{"compound": "hexagonal La9Al13Ga3Ge6C2", "space_group": "P-62m", "method": "ML-r²SCAN", "bulk elastic modulus [GPa]": 77}
{"compound": "Y7BiV8O32", "space_group": "I-4", "system": "V on Y's site", "method": "ML-DD-RSH-CAM", "remark": "further charges may be stable", "E(+1/0) - E_VBM [eV]": 1.87}
{"compound": "monoclinic Gd2O2(O2)", "space_group": "C2/m", "system": "(1 1 -1)-oriented surface", "method": "ML-r²SCAN", "ionization potential [eV]": 5.40}
{"compound": "triclinic Ga3AlO6", "space_group": "P-1", "system": "Si replacing Al, in the growth that favours it most", "method": "ML-r²SCAN with HSE06 band edges", "remark": "further charges may be stable", "energy of defect formation with the Fermi level at the gap centre [eV]": -0.16}